A fitted model's guesses:

formula  space group  method  maximum atomic magnetic moment μ_max [μ_B]
Mn2PtO6  P2/m  ML-r2SCAN  2.44
Ti24CrAl7  P-6m2  ML-r2SCAN  2.96
Ba5Cr5S14  P-3m1  ML-r2SCAN  2.59
YbAlV2O8  C2/m  ML-HSE06  0.96
Pt3Ni4  I4/mmm  ML-r2SCAN  0.95
Gd3O3Se  C2/m  ML-r²SCAN+rVV10  7.0
Ba2MnF6  P63mc  ML-HSE06  4.3
Sr5Lu6V2Ge12  R3m  ML-r2SCAN  1.88
Rb2BaFeV2O8  P-3  ML-r²SCAN+U  3.65
Ni3InClO8  R-3m  ML-r²SCAN+U  1.65
Co4Ni8Zn3Ga  P4/mmm  ML-r2SCAN  2.00
Ca5TaGa2CoGe7  Cmcm  ML-r2SCAN  1.01
ZrCoNi2P  I-4m2  ML-r²SCAN+rVV10  1.41
MnAl3GaGe  Cmme  ML-r2SCAN  2.42
NiRhGa2  Fm-3m  ML-r2SCAN  0.274
CoPd2Sb4  P-3m1  ML-r²SCAN+rVV10  0.79